At the ML-DFT-r2SCAN level, Ni5AuZn6 in Cmmm shows an elastic modulus c12 of 95 GPa.